Surrogate-model predictions for known or invented materials (not first-principles results)

We ran ML-r2SCAN+rVV10 on Pm-3m RuAl (100)/Pm-3m ScGa3 (100), lattice match 2 (remark: this method failed a lab check) and found that its ideal work of separation (W_sep) is 5.19 J/m2. We ran ML-r2SCAN+rVV10 on Fm-3m Al (111)/P4/nmm LaOF (100) (remark: this method failed a lab check) and found that its ideal work of separation (W_sep) is 0.88 J/m2. When P63/mmc RhTe (10-11)/Fm-3m Au (111), lattice match 2 is calculated with ML-r2SCAN+rVV10 (remark: this method failed a lab check), the ideal work of separation (W_sep) is 1.59 J/m2. When I4/mmm WSi2 (001)/F-43m BP (110) is calculated with ML-r2SCAN+rVV10 (remark: this method failed a lab check), the ideal work of separation (W_sep) is 2.49 J/m2. We ran ML-r2SCAN+rVV10 on P63/mmc Ti3Al(0001) on P42/mnm MoO2(100) (remark: this method failed a lab check) and found that its ideal work of separation (W_sep) is 4.44 J/m2. When P6/mmm YSi2(10-11) on I41/amd TaBO4(110) is calculated with ML-r2SCAN+rVV10 (remark: this method failed a lab check), the ideal work of separation (W_sep) is 0.95 J/m2. We ran ML-r2SCAN+rVV10 on P-6m2 WC (10-10)/Pnma GeS (001) (remark: this method failed a lab check) and found that its ideal work of separation (W_sep) is 1.09 J/m2. We ran ML-r2SCAN+rVV10 on R-3 SbI3(01-12) on Fd-3m Si(111), fit 3 (remark: this method failed a lab check) and found that its ideal work of separation (W_sep) is 1.28 J/m2. We ran ML-r2SCAN+rVV10 on P63/mmc Ta2GaC (0001)/P-3m1 CaMg2As2 (0001) (remark: this method failed a lab check) and found that its ideal work of separation (W_sep) is 1.87 J/m2. When Fm-3m GeTe(111) on Fm-3m PbS(111) is calculated with ML-r2SCAN+rVV10 (remark: this method failed a lab check), the ideal work of separation (W_sep) is 0.58 J/m2. When Pnma Sb2Se3(100) on P63/mmc MoSe2(0001) is calculated with ML-r2SCAN+rVV10 (remark: this method failed a lab check), the ideal work of separation (W_sep) is 0.25 J/m2. We ran ML-r2SCAN+rVV10 on Pm-3m FeCo (110)/F-43m CdSe (110) (remark: this method failed a lab check) and found that its ideal work of separation (W_sep) is 1.69 J/m2. We ran ML-r2SCAN+rVV10 on Fm-3m PrH2(111) on I4/mmm Sr2TiO4(001) (remark: this method failed a lab check) and found that its ideal work of separation (W_sep) is 0.83 J/m2. When Pm-3m Pd3Sn(111) on P63/mcm Y5Ge3(0001) is calculated with ML-r2SCAN+rVV10 (remark: this method failed a lab check), the ideal work of separation (W_sep) is 2.83 J/m2. We ran ML-r2SCAN+rVV10 on P6/mmm TaB2(10-11) on P212121 GeF2(011) (remark: this method failed a lab check) and found that its ideal work of separation (W_sep) is 0.73 J/m2. When I-42d CuGaSe2 (101)/Pnnm PtO2 (110) is calculated with ML-r2SCAN+rVV10 (remark: this method failed a lab check), the ideal work of separation (W_sep) is 1.57 J/m2. We ran ML-r2SCAN+rVV10 on P4/mmm NbRu (101)/Fd-3m SrPd2 (111) (remark: this method failed a lab check) and found that its ideal work of separation (W_sep) is 2.62 J/m2. When I4/mcm Hf2Ge (211)/F-43m InSb (100) is calculated with ML-r2SCAN+rVV10 (remark: this method failed a lab check), the ideal work of separation (W_sep) is 1.97 J/m2. When Fm-3m BaF2 (110)/R-3m KYS2 (10-14) is calculated with ML-r2SCAN+rVV10 (remark: this method failed a lab check), the ideal work of separation (W_sep) is 0.70 J/m2. We ran ML-r2SCAN+rVV10 on Cmcm CrB (010)/P-4m2 InGaAs2 (112) [zincblende (110)] (remark: this method failed a lab check) and found that its ideal work of separation (W_sep) is 2.64 J/m2. When Pnnm FeP2 (101)/R-3m RbSmSe2 (0001) is calculated with ML-r2SCAN+rVV10 (remark: this method failed a lab check), the ideal work of separation (W_sep) is 0.35 J/m2. We ran ML-r2SCAN+rVV10 on P4/nmm SnO(001) on Fd-3m MgCu2(111) (remark: this method failed a lab check) and found that its ideal work of separation (W_sep) is 1.32 J/m2. We ran ML-r2SCAN+rVV10 on Pnma Mg2SiO4 (101)/P63mc AlAs (10-10) (remark: this method failed a lab check) and found that its ideal work of separation (W_sep) is 1.38 J/m2. When I4/mcm W5Si3 (110)/I-42d CuBS2 (110) is calculated with ML-r2SCAN+rVV10 (remark: this method failed a lab check), the ideal work of separation (W_sep) is 1.86 J/m2. When P-6m2 MoP (10-11)/P4/nmm Bi2OS2 (001) is calculated with ML-r2SCAN+rVV10 (remark: this method failed a lab check), the ideal work of separation (W_sep) is 1.70 J/m2. We ran ML-r2SCAN+rVV10 on Pmmn Cu3Sn (100)/C2 BaTi2O5 (10-1) (remark: this method failed a lab check) and found that its ideal work of separation (W_sep) is 0.82 J/m2. When I41/a CaWO4 (001)/Fm-3m ZrO2 (111), lattice match 3 is calculated with ML-r2SCAN+rVV10 (remark: this method failed a lab check), the ideal work of separation (W_sep) is 1.46 J/m2. When P42/n Zr3Si(100) on Im-3 CoSb3(110) is calculated with ML-r2SCAN+rVV10 (remark: this method failed a lab check), the ideal work of separation (W_sep) is 3.23 J/m2. When Fm-3m PbS (100)/I-42d RuGaS2 (101), lattice match 2 is calculated with ML-r2SCAN+rVV10 (remark: this method failed a lab check), the ideal work of separation (W_sep) is 0.84 J/m2. When P63/mmc Re(0001) on I4/mmm TiAl3(001) is calculated with ML-r2SCAN+rVV10 (remark: this method failed a lab check), the ideal work of separation (W_sep) is 4.97 J/m2. We ran ML-r2SCAN+rVV10 on F-43m CdTe (110)/P63/mmc La (0001) (remark: this method failed a lab check) and found that its ideal work of separation (W_sep) is 1.74 J/m2. We ran ML-r2SCAN+rVV10 on R-3c Fe2O3 (01-12)/I-42d SiO2 (110) (remark: this method failed a lab check) and found that its ideal work of separation (W_sep) is 2.39 J/m2.